Estimated by a model fitted to DFT

estimated HSE06 run on m-HfO2, substitutional Sn on the Hf sublattice next to a Co atom at an interstitial site (remark: shallow levels aren't counted) finished: thermodynamic +1/0 level above the valence band = 3.93 eV